Rough figures, taken from calculations and perturbed at random

We ran approximate HSE06 on the H_i defect with a vacant O site as its nearest neighbour in monoclinic HfO2 (P21/c) (remark: the atom fills the vacancy) and found that its binding energy associated with v_O(0) + H_i(+1) → v_O–H_i(+1) is 2.88 eV. We ran approximate HSE06 on an extra, interstitial F atom beside Mg on the Zn site in InGaZnO4 (P2/m) (an ordered alloy) (remark: Mg_Zn–F_i can rearrange into a lower defect; F_i can rearrange into a lower defect) and found that its binding energy with the Fermi level at the valence band's top is 0.31 eV.